These calculated values have been blurred a little, so none is exact

At the approximate HSE06 level, the nitrogen-carbon pair (NO–CO) in monoclinic HfO2 (remark: a level of C_O–N_O may be missing) shows a complex binding energy ((C(O)–N(O))′′′ from C(O)′′ + N(O)′, positive = bound) of -0.23 eV.